Machine-learning estimates, not calculations

Crystal, System, Method, Migration barrier [eV]
4H-SiC, "diffusion of the Mg_Si-V_Si complex, q = 0", ML-estimated HSE06, 5.61